Estimates only: a machine-learned model predicted what each named method would give, and no value below is a calculation or measurement. Some random noise has been added.

The predicted segregation energy (final minus initial energy as the dopant leaves the semiconductor interior for the best interface site) for an extra Hf atom between lattice sites at the junction of Hf2Ni (relaxed from COD 1524523) and Si(001) (remark: an idealized interface), using surrogate r2SCAN, is -3.24 eV.
With exchange and correlation described by surrogate r2SCAN, the segregation energy (dopant energy at the best interface site minus that inside the semiconductor) for Al at an interstitial site at the boundary between Si(001) and a film of NiGa (remark: an idealized interface) is about -2.71 eV.
With exchange and correlation described by surrogate r2SCAN, the interface segregation energy (referenced to the dopant inside the semiconductor, negative if the best interface site attracts it) for one Al atom in place of a host Ge atom at the interface that Ge(111) forms with Ni3Ge (Cu3Au type) (remark: an idealized interface) is -0.67 eV.
What does surrogate r2SCAN give for the bulk-to-interface segregation energy of interstitial S at the boundary between Ge(001) and a film of GdSi2 (remark: an idealized interface)? -4.4 eV.
The best-site segregation energy for Al at a site normally held by Si at an interface site in the NiAl (CsCl type)/Si(110) stack (remark: an idealized interface), according to surrogate r2SCAN, is about -1.3 eV.
For B on a host lattice site at the interface between TiAl3 and Ge(001) (remark: an idealized interface), the segregation energy (best interface site versus semiconductor bulk, negative values favour pile-up) expected from surrogate r2SCAN is -0.73 eV.
For Se at a site normally held by Si sitting between the Na film and the SiGe(110) surface (remark: an idealized interface), the segregation energy per atom (most stable interface position minus a position inside the semiconductor) at the surrogate r2SCAN level of theory is about -2.8 eV.
Turning to GdSi (FeB type) on SiGe(110) with Al occupying one Si site at the interface (remark: an idealized interface), the surrogate r2SCAN segregation energy (negative when the best interface site is more stable than a site inside the semiconductor) amounts to about -0.3 eV.
With surrogate r2SCAN, the energy of segregation (dopant at the optimal interface site minus dopant in the semiconductor) for substitutional Ga at the interface of TiGa3 on Si(001) (remark: an idealized interface) is about -1.1 eV.
The surrogate r2SCAN data give the best-site segregation energy for one B atom in place of a host Si atom at the plane of contact between ZrGe2 and Si(001) (remark: an idealized interface) as about -0.8 eV.
For a system consisting of an interstitial Ta atom located at the Si(001)/Ti3Au (relaxed from COD 1510314) boundary (remark: an idealized interface), the surrogate r2SCAN best-site segregation energy is -2.9 eV.
As for an interstitial Pt atom located at the Si(111)/NbGe2 (CrSi2 type) boundary (remark: an idealized interface), the dopant segregation energy with surrogate r2SCAN comes out at -2.59 eV.
Next is ScNiSi on Si(001) with As substituting for Si at the interface (remark: an idealized interface), where surrogate r2SCAN puts the interfacial dopant segregation energy at about -0.6 eV.
If surrogate r2SCAN is used for a single Be atom replacing Si at the amorphous Tb2O3/Si(001) interface (remark: an idealized interface; a learned potential made the glass), the resulting solute segregation energy (energy with the dopant at its preferred interface site less that with it in the semiconductor) is about -2.1 eV.
We consider the Co interstitial placed at the CaGe (CrB type)-on-Ge(110) interface (remark: an idealized interface), for which the surrogate r2SCAN interface segregation energy is -1.0 eV.
Next is the B-on-Si substitution located at the Si(110)/Cu (fcc) boundary (remark: an idealized interface), where surrogate r2SCAN puts the segregation energy at -0.83 eV.
What does surrogate r2SCAN give for the interface segregation energy (referenced to the dopant inside the semiconductor, negative if the best interface site attracts it) of the Co_i defect at the buried interface of Cr-covered Si(001) (remark: an idealized interface)? -2.4 eV.
